Estimated by a model fitted to DFT

[ML-r2SCAN] ZnTe in F-43m, Sn migration by the interstitial mechanism, zinc-blende, charge +1: kinetic barrier to long-range diffusion = 0.87 eV
[estimated r2SCAN] orthorhombic YF3, Pd in interstitial configuration with charge 0: hopping barrier for long-range diffusion = 0.66 eV